Learned estimates of DFT results for materials that may not exist (not first-principles results)

| compound | symmetry | functional | predicted band gap [eV] |
|---|---|---|---|
| BaY<sub>2</sub>Ga<sub>2</sub>O<sub>7</sub> | #5 | ML-HSE06 | 5.1 |